Estimated by a model fitted to DFT

crystal	case	functional	result
ferroelectric orthorhombic hafnia	complex formed by fluorine substituting for oxygen and phosphorus substituting for oxygen	ML-predicted DFT-HSE06	pairing energy (F_O (q = -1) + P_O (q = -1) ⇌ (F_O–P_O) (q = -2), > 0 is attractive) 0.4 eV
zincblende Si₀.₅Ge₀.₅	complex formed by gold substituting for silicon and a silicon self-interstitial, ordered alloy structure	ML-predicted DFT-HSE06	pairing energy (Au_Si (q = -1) + Siᵢ (q = +2) ⇌ (Au_Si–Siᵢ) (q = +1), > 0 is attractive) 1.68 eV